Surrogate-model predictions

We ran ML-r2SCAN+rVV10 on P6₃/mcm Sc₅Si₃(0001) on top of Cmcm CaAg(010) and found that its work of interfacial separation is 1.56 J/m².
When Cmce Ga(100) on Pna21 ZnCl2(100) is calculated with ML-r2SCAN+rVV10 (remark: this method failed a lab check: work of separation), the work of interfacial separation is 0.62 J/m².
When Im-3m Ta(110) on top of P4₂/nmc HfO₂(001) is calculated with ML-r2SCAN+rVV10 (remark: this method failed a lab check: work of separation), the work of interfacial separation is 2.29 J/m².
When Pm-3m ZrIr3(110) on P4132 Ta3Al2C(110) is calculated with ML-r2SCAN+rVV10, the work of interfacial separation is 5.76 J/m².
When Fm-3m Pt(111) on top of P4₂/mnm Bi₂MgO₆(101) is calculated with ML-r2SCAN+rVV10 (remark: this method failed a lab check: work of separation), the work of interfacial separation is 2.63 J/m².
When P-3m1 Ta₂C(0001) on top of P6₃/mmc Co(10-11) is calculated with ML-r2SCAN+rVV10, the work of interfacial separation is 5.2 J/m².
When Pbcn FeAl3Si2(001) on P42/mnm CrO2(110) is calculated with ML-r2SCAN+rVV10, the work of interfacial separation is 3.46 J/m².
When Pm-3m ScAl₃(111) on top of Fm-3m Ag(100) is calculated with ML-r2SCAN+rVV10, the work of interfacial separation is 2.22 J/m².
We ran ML-r2SCAN+rVV10 on Pnma SrRuO₃(100) on top of P-3m1 PtSe₂(0001) and found that its work of interfacial separation is 0.92 J/m².
We ran ML-r2SCAN+rVV10 on Fm-3m Au(100) on Fd-3m MgCu2(111) and found that its work of interfacial separation is 3.02 J/m².
We ran ML-r2SCAN+rVV10 on Pm-3m Ni3Si(110) on I41/amd CaCrO4(101) (remark: this method failed a lab check: work of separation) and found that its work of interfacial separation is 1.6 J/m².
When the GaN(10−10) (wurtzite type)/Rh(001) interface is calculated with ML-r2SCAN+rVV10 (remark: this method failed its lab check), the work of separation (WoS) is 2.92 J/m².